A machine-learned model estimated all of the following values to approximate the stated functional; they are not calculations or measurements. Some random noise has been added.

The ML-predicted r2SCAN data give the best-site segregation energy (interface minus semiconductor interior) for the F interstitial at the interface that Ge(001) forms with amorphous Al2Si2O7 (remark: an idealized interface; a learned potential made the glass) as about -2.4 eV.
According to ML-predicted r2SCAN, the segregation energy (best interface site versus semiconductor bulk, negative values favour pile-up) for the Sb-on-Ge substitution in the interfacial region of Ni2Ge (Co2Si type)/Ge(001) (remark: an idealized interface) equals about -1.4 eV.
For interstitial vanadium in the interfacial region of CoSi2/Si(111) (remark: an idealized interface), ML-predicted r2SCAN gives the dopant segregation energy (best interface site relative to the semiconductor interior, negative if the interface is preferred) as about -2.6 eV.
Within ML-predicted r2SCAN, the segregation energy (best interface site versus semiconductor bulk, negative values favour pile-up) for one Na atom in an interstitial position sitting between the TaGe2 film and the Si(110) surface (remark: an idealized interface) comes to about -1.2 eV.
Going by ML-predicted r2SCAN, the dopant segregation energy for interstitial F where Be meets Si(110) (remark: an idealized interface) should be -1.7 eV.
In ML-predicted r2SCAN, the segregation energy associated with Ga on a host lattice site at the plane of contact between BaSi and Si(001) (remark: an idealized interface) is about -1.3 eV.
The ML-predicted r2SCAN functional places the interfacial segregation energy (energy at the preferred interface site, taking the semiconductor interior as zero) for an extra Mo atom between lattice sites sitting between the RhGe film and the Si(001) surface (remark: an idealized interface) at -3.09 eV.
At the ML-predicted r2SCAN level, the interface segregation energy (referenced to the dopant inside the semiconductor, negative if the best interface site attracts it) for Al occupying one Si site at the junction of TaPt2 and Si(001) (remark: an idealized interface) is -1.7 eV.
For N on the Ge sublattice at the interface of Ge(111) with an overlayer of Ni3Si (Cu3Au type) (remark: an idealized interface), the dopant segregation energy expected from ML-predicted r2SCAN is about -1.6 eV.
Result for interstitial B placed at the Cu3Se2-on-Si(110) interface (remark: an idealized interface), ML-predicted r2SCAN level, segregation energy (dopant energy at the best interface site minus that inside the semiconductor): about -2.5 eV.
For the amorphous Al0.9Mg0.1O1.45/SiGe(001) interface with Sn occupying one Si site (remark: an idealized interface; a learned potential made the glass), the ML-predicted r2SCAN segregation energy (final minus initial energy as the dopant leaves the semiconductor interior for the best interface site) is about -0.58 eV.
Here the interfacial dopant segregation energy for Mg substituting for Si sitting between the PtSn2 film and the Si(001) surface (remark: an idealized interface) is given by ML-predicted r2SCAN as -3.75 eV.
The ML-predicted r2SCAN result for the segregation energy per atom (most stable interface position minus a position inside the semiconductor) of interstitial Pd at the buried interface of Ta2B (relaxed from COD 1511330)-covered Si(001) (remark: an idealized interface) is -1.77 eV.
